Machine-learning estimates, not calculations

Compound, Symmetry, System, Theory, Remark, Result
4H-SiC, -, molybdenum-for-carbon substitution adjacent to a hydrogen interstitial, ML-estimated DFT-HSE06, -, binding energy of the complex for neutral pair from neutral constituents (energy released on pairing) 2.45 eV
monoclinic HfO2, P21/c, Ta on Hf's site next to interstitial Fe, ML-estimated DFT-HSE06, -, binding energy of the complex for Ta_{Hf}• + Feᵢ× → (Ta_{Hf}-Feᵢ)• (energy released on pairing) 0.21 eV
monoclinic ZrO₂, -, strontium-for-zirconium substitution adjacent to a tellurium-for-oxygen substitution, ML-predicted DFT-HSE06, -, binding energy of the complex for Sr_{Zr}′′ + Te_{O}× → (Sr_{Zr}-Te_{O})′′ (energy released on pairing) 0.66 eV
wurtzite ZnO, P63mc, Al on Zn's site next to S on O's site, estimated DFT-HSE06, -, binding energy of the complex for Fermi level at the valence band maximum (energy released on pairing) -0.49 eV
alpha-Al₂O₃, -, hafnium-for-aluminum substitution adjacent to a phosphorus-for-oxygen substitution, estimated DFT-HSE06, shallow levels aren't counted, charge-state transition level (+/0) under the CBM 5.09 eV
wurtzite GaN, P63mc, O on N's site next to interstitial Na, surrogate DFT-HSE06, -, binding energy of the complex for O_{N}• + Naᵢ• → (O_{N}-Naᵢ)•• (energy released on pairing) -0.53 eV
ZnS, F-43m, "W migration by the vacancy mechanism, zinc-blende, on Zn's site, paired with a vacancy of Zn, charge -1", ML-estimated DFT-r2SCAN, -, migration barrier 1.92 eV
low quartz (SiO₂), -, magnesium-for-silicon substitution adjacent to a phosphorus-for-oxygen substitution, surrogate DFT-HSE06, shallow levels aren't counted, charge-state transition level (-/2-) referenced to the VBM 5.56 eV